Machine-learning estimates, not calculations

α-quartz SiO2 (P3_221, trigonal), F_O-Fe_Si complex; surrogate HSE06; binding energy of the complex (positive if bound) for F_O^1- + Fe_Si^1- -> (F_O-Fe_Si)^2-: -0.28 eV
diamond cubic Si (Fd-3m), S on Si's site next to interstitial Ni; ML-HSE06; binding energy of the complex (positive if bound) for neutral defects: 0.43 eV
β-Ga2O3 (C2/m), Sr on Ga's site next to interstitial H; ML-HSE06; binding energy of the complex (positive if bound) for neutral defects: 4.04 eV
2H-MoS2, Al_Mo-Sr_Mo complex; ML-estimated HSE06; binding energy of the complex (positive if bound) for Al_Mo^1- + Sr_Mo^0 -> (Al_Mo-Sr_Mo)^1-: 1.21 eV
monoclinic HfO2 (P21/c), C on Hf's site next to Ta on Hf's site; ML-estimated HSE06; binding energy of the complex (positive if bound) for C_Hf^2- + Ta_Hf^1- -> (C_Hf-Ta_Hf)^3-: 1.13 eV
hexagonal GaN, C_N-Ga_N complex; ML-estimated HSE06; binding energy of the complex (positive if bound) for Fermi level at the valence band maximum: 1.72 eV
corundum (Al2O3), Sn_Al-Ta_Al complex; surrogate HSE06; binding energy of the complex (positive if bound) for Sn_Al^1- + Ta_Al^0 -> (Sn_Al-Ta_Al)^1-: 1.09 eV
monoclinic ZrO2 (P2_1/c, monoclinic), Se_O-Fe_i complex; ML-HSE06; binding energy of the complex (positive if bound) for Se_O^0 + Fe_i^3+ -> (Se_O-Fe_i)^3+: 0.47 eV
4H-SiC, N_Si-Sn_Si complex; estimated HSE06; binding energy of the complex (positive if bound) for N_Si^1- + Sn_Si^0 -> (N_Si-Sn_Si)^1-: 0.39 eV
ordered Hf0.5Zr0.5O2 (Pc, monoclinic), Ag_Zr-Y_Zr complex, compositionally ordered alloy; ML-predicted HSE06; binding energy of the complex (positive if bound) for Ag_Zr^1- + Y_Zr^1- -> (Ag_Zr-Y_Zr)^2-: 0.14 eV
hexagonal BN, Al_B-Y_B complex; estimated HSE06; binding energy of the complex (positive if bound) for Al_B^0 + Y_B^0 -> (Al_B-Y_B)^0: 0.28 eV
α-quartz GeO2, Hf_Ge-Sn_Ge complex; estimated HSE06; binding energy of the complex (positive if bound) for neutral defects: -0.07 eV
zinc-blende GaSb (F-43m), La on Ga's site next to Si on Ga's site; ML-predicted HSE06; binding energy of the complex (positive if bound) for neutral defects: 0.12 eV
bixbyite In2O3, F_i-O_i complex; ML-predicted HSE06; binding energy of the complex (positive if bound) for F_i^0 + O_i^1+ -> (F_i-O_i)^1+: 0.77 eV
sphalerite ZnSe, Ni_Zn-Ta_Zn complex; ML-estimated HSE06; binding energy of the complex (positive if bound) for Fermi level at the conduction band minimum: 0.49 eV
wurtzite AlN (P6_3mc, hexagonal), Ga_Al-P_Al complex; estimated HSE06; binding energy of the complex (positive if bound) for Fermi level in the middle of the gap: 0.01 eV